Task: estimate the ML-PBEsol result for Ra5Nb2O9 [I4/mmm, tetragonal].
Answer: bulk resistivity at room temperature 31 μΩ-cm

Q: What does ML-r2SCAN give for CrIr2Ga [P4/mmm, tetragonal]?
A: The bulk resistivity at room temperature is 22 μΩ-cm.

Task: estimate the ML-r2SCAN result for MgBeSi [P63/mmc, hexagonal].
Answer: bulk resistivity at room temperature 39 μΩ-cm

Q: What does ML-r2SCAN give for CaHfSi4 [P63/mmc, hexagonal]?
A: The bulk resistivity at room temperature is 22 μΩ-cm.

Q: What does ML-r2SCAN give for CuSn [P63/mmc, hexagonal]?
A: The bulk resistivity at room temperature is 6 μΩ-cm.

Task: estimate the ML-r2SCAN result for Ta2V2C3 [C2/m, monoclinic].
Answer: bulk resistivity at room temperature 25 μΩ-cm

Q: What does ML-PBEsol + SOC give for Ba4GaFe4Bi2P2 [P-3m1, trigonal]?
A: The bulk resistivity at room temperature is 129 μΩ-cm.

Q: What does ML-r2SCAN give for Zr3O [R-3c]?
A: The bulk resistivity at room temperature is 57 μΩ-cm.

Task: estimate the ML-r2SCAN result for NiGa2 [Cmce, orthorhombic].
Answer: bulk resistivity at room temperature 12 μΩ-cm

Task: estimate the ML-r2SCAN result for Ca2Zn11Cu3Ag2B6Au4 [Cmmm].
Answer: bulk resistivity at room temperature 20 μΩ-cm

Q: What does ML-r2SCAN give for Heusler PrAu2In?
A: The bulk resistivity at room temperature is 37 μΩ-cm.

Q: What does ML-PBEsol give for Ti7Fe6B11Sb2C2 [P-62m, hexagonal]?
A: The bulk resistivity at room temperature is 66 μΩ-cm.